TiIrAs in F-43m | ML-hybrid DFT (HSE06) | predicted band gap: 1.57 eV
Cs2Ag2SnTe4 in No. 147 | ML-G0W0 with spin-orbit coupling | predicted band gap: 1.35 eV
Ba2HWO6 in No. 1 | ML-hybrid DFT (HSE06) | predicted band gap: 3.01 eV
Hf2VIn3O11 in P21 | ML-hybrid DFT (HSE06) | predicted band gap: 3.29 eV
Y2Te3 in No. 206 | ML-hybrid DFT (HSE06) | predicted band gap: 1.78 eV
Na3VO4 in No. 121 | ML-hybrid DFT (HSE06) | predicted band gap: 5.59 eV
CaCrAu in No. 131 | ML-hybrid DFT (HSE06) | predicted band gap: 0.00 eV
CeI2Cl6 in No. 15 | ML-hybrid DFT (HSE06) | predicted band gap: 1.30 eV